Approximate values from a learned model for possibly hypothetical materials

## Ni₂PtIn (No. 65)
ML-DFT-r2SCAN results
interband part of Im ε(ω) at a photon energy of 1 eV: 46.2

## La4Y3Mg4 (Immm)
ML-DFT-r2SCAN results
interband part of Im ε(ω) at a photon energy of 1 eV: 39.2

## Mn5Au4P4 (I4/m)
ML-DFT-r2SCAN results
interband part of Im ε(ω) at a photon energy of 1 eV: 32.6

## PdIn₃ (No. 62)
ML-DFT-r2SCAN results
interband part of Im ε(ω) at a photon energy of 1 eV: 63

## La3Pd5Ge (Imma)
ML-DFT-r2SCAN results
interband part of Im ε(ω) at a photon energy of 1 eV: 31.8

## La₃SnTe₂ (No. 71)
ML-r2SCAN+rVV10 results
interband part of Im ε(ω) at a photon energy of 1 eV: 4.13

## Mg₂RuAs (No. 38)
ML-r2SCAN+rVV10 results
interband part of Im ε(ω) at a photon energy of 1 eV: 16.6

## Y₅Co₂BSbRu₂ (No. 160)
ML-DFT-r2SCAN results
interband part of Im ε(ω) at a photon energy of 1 eV: 30.6

## Cu5S6 (Immm)
ML-DFT-r2SCAN results
interband part of Im ε(ω) at a photon energy of 1 eV: 15.9

## Sr₂YPt₂Sn₃ (No. 8)
ML-DFT-r2SCAN results
interband part of Im ε(ω) at a photon energy of 1 eV: 22.7

## AcMg₂In (No. 225)
ML-DFT-r2SCAN results
interband part of Im ε(ω) at a photon energy of 1 eV: 35.9

## ScHBr (R-3m)
ML-r2SCAN+rVV10 results
interband part of Im ε(ω) at a photon energy of 1 eV: 6.7

## VRu3 (P-6m2)
ML-DFT-r2SCAN results
interband part of Im ε(ω) at a photon energy of 1 eV: 65

## RhBi2 (C2/m)
ML-r2SCAN+rVV10 results
interband part of Im ε(ω) at a photon energy of 1 eV: 34.4

## Si₃Ni₅Ge₂Te₅ (No. 2)
ML-r2SCAN+rVV10 results
interband part of Im ε(ω) at a photon energy of 1 eV: 21.1

## W₆MoCr (No. 123)
ML-DFT-r2SCAN results
interband part of Im ε(ω) at a photon energy of 1 eV: 34.4

## LaTiNb₄ (No. 33)
ML-DFT-r2SCAN results
interband part of Im ε(ω) at a photon energy of 1 eV: 57

## Th2Au2Sn (P4/mbm)
ML-DFT-r2SCAN results
interband part of Im ε(ω) at a photon energy of 1 eV: 46.1

## CoPd (No. 63)
ML-DFT-r2SCAN results
interband part of Im ε(ω) at a photon energy of 1 eV: 40.6

## Ta14BeCu3GeS25 (P21/m)
ML-r2SCAN+rVV10 results
interband part of Im ε(ω) at a photon energy of 1 eV: 5.29

## SnCu6Al8 (R-3)
ML-DFT-r2SCAN results
interband part of Im ε(ω) at a photon energy of 1 eV: 27.9

## La₁₂Pd₆Al (No. 204)
ML-DFT-r2SCAN results
interband part of Im ε(ω) at a photon energy of 1 eV: 44.4

## LaCoGe₃ (No. 107)
ML-DFT-r2SCAN results
interband part of Im ε(ω) at a photon energy of 1 eV: 28.0

## AlZn₃Ni₄Pt (No. 194)
ML-DFT-r2SCAN results
interband part of Im ε(ω) at a photon energy of 1 eV: 37.9